Properties predicted by machine learning (not simulated directly).

ML-r2SCAN gives InGaAs2(110) with a RhO2 overlayer an interfacial energy of -2.5 J/m^2.
ML-r2SCAN predicts that hexagonal Zn6SrPt (P-6m2) has a Drude plasma frequency of 5.6 eV.
ML-r2SCAN+rVV10 with HSE06 band edges gives a SrS(100) [Fm-3m]/Cu2O(110) [Pn-3m] stack a barrier height for holes going from SrS to Cu2O of -0.9 eV.
ML-r2SCAN+rVV10 with HSE06 band edges predicts that the Tl(0001)/monoclinic tungsten trioxide-structured WO3(−101) interface has an n-type barrier height of 0.1 eV.
ML-r2SCAN+rVV10 on a learned potential's paths predicts that K diffusing interstitially in orthorhombic KSiTe2 (Fmm2) (ion charge: 2, path: the easiest) has a migration barrier of 0.2 eV.
ML-r2SCAN predicts that tetragonal GaAlP2 (I-42d) has a static dielectric constant ε_0 of 10.
ML-r2SCAN predicts that SrSiSnAu (R3m) has a bulk modulus K of 59 GPa.
ML-HSE06 + spin-orbit coupling gives Zn0.6875Cd0.3125S0.8125Te0.1875/Ge0.15625Si0.84375 on a (001) Si0.75Ge0.25 substrate (remark: this method failed a lab check) a barrier height for holes going from Zn0.6875Cd0.3125S0.8125Te0.1875 to Si0.84375Ge0.15625 of -0.6 eV.
ML-HSE06 predicts that cubic LiRb2Ge3As (P2_13) has a predicted band gap of 2.1 eV.
an ML model of a learned potential gives amorphous As68Sc32 oxynitride with 18% N a volumetric mass density of 4.0 g/cm^3.
ML-r2SCAN+rVV10 predicts that a neutral missing Hf atom in monoclinic HfLi2O3 (C2/m) (Hf-rich) has an E_f of 15.0 eV.
ML-r2SCAN gives tetragonal CaP2O2F4(107) surface (I4/mmm) a VBM depth below vacuum of 6.3 eV.
ML-r2SCAN+U gives orthorhombic FeCo3F12 (P2_12_12) a CBM effective mass of 25 mₑ.
ML-r2SCAN+U predicts that orthorhombic MnLiRb2F5(100) surface (Ima2) has a VBM depth below vacuum of 4.0 eV.
ML-r2SCAN gives La2ScSn7P3 (I-4m2) an electron-phonon resistivity at 300 K of 48 μΩ·cm.
ML-r2SCAN predicts that the (10-1) surface of V8Mn2Fe (C2/m) has a specific surface energy of 2.7 J/m^2.
ML-r2SCAN with HSE06 band edges predicts that 4H-SiC(000-1) with a V3Rh overlayer (remark: this method failed a lab check) has an n-type barrier height of 1.4 eV.
ML-r2SCAN predicts that orthorhombic Ga4In3Cs3GeO14 (Pna2_1) has a bulk modulus K of 68 GPa.
ML-r2SCAN with hybrid band edges predicts that the GaAs–amorphous Si0.6Sc0.4O1.8 interface (remark: a learned potential made the glass; this method failed a lab check) has a conduction band offset (Si0.6Sc0.4O1.8 relative to GaAs) of 3.1 eV.
ML-r2SCAN gives orthorhombic Ni5Ge(130) surface (Pmmn) an E_vac − E_F of 4.8 eV.
ML-r2SCAN+rVV10 predicts that a neutral I vacancy in Ca15CdU8I8 (Pc) (I-rich) has an E_f of 3.4 eV.
ML-r2SCAN predicts that cubic Cu4SrAs (F-43m) has a bulk modulus K of 91 GPa.
ML-r2SCAN with hybrid band edges gives the AlGaAs2–amorphous Zn0.6Ga0.4O1.2 interface (remark: a learned potential made the glass; this method failed a lab check) a conduction band offset (Zn0.6Ga0.4O1.2 relative to AlGaAs2) of -1.0 eV.
an ML model of the study of adsorption in HSE06 (starting from r2SCAN's structures) gives cubic PbSc3C(100) surface (Pm-3m) an E_ads(O) from HSE06 of -3.5 eV.
ML-r2SCAN+D3 predicts that a-Te0.61Ge0.33Si0.06 (remark: a learned potential made the glass) has a predicted E_g (without band tails) of 1.0 eV.
ML-r2SCAN+rVV10 on a learned potential's paths predicts that vacancy-mediated Ba self-diffusion in hexagonal InBaAs (P6_3/mmc) (path: the easiest) has a migration barrier of 1.6 eV.
ML-r2SCAN+rVV10 predicts that monoclinic Ga3Zn8La3(120) surface (C2/m) has an E_vac − E_F of 3.7 eV.
ML-r2SCAN+rVV10 gives cubic Sn2Rb4Br3Cl9(211) surface (Fm-3m) (from the bulk band edges) a VBM depth below vacuum of 7.0 eV.
ML-r2SCAN+rVV10 predicts that monoclinic RhY2KCl8 (Cm) has a predicted band gap of 1.5 eV.
ML-r2SCAN+U gives monoclinic CuFe3Sb2P6O24 (P2_1) a predicted band gap of 0.9 eV.
ML-r2SCAN predicts that rhombohedral Mn5Sc5Mg8Y2 (R-3m) has a shear modulus of elasticity of 30 GPa.
ML-r2SCAN gives triclinic Mn2Ta2La3S6I2Br9 (P-1) a shear modulus of elasticity of 8 GPa.